ZnYSr2 in P4/mmm by ML-r2SCAN => formation energy per atom -0.03 eV per atom